Estimates, from a fitted model

For each compound: ML-estimated Debye characteristic temperature [K]; ML-estimated tensile modulus [GPa]
SrPdSn2, 211, 64
MgNb2In2C, 332, 170
Re0.67Mo0.33 (Im-3m), 357, 340
MnRhC3, 454, 190
LiGaAs2, 303, 80
EuAlSb, 221, 68
La7Lu3, 151, 43
CePtIn3.21Zn0.79, 219, 100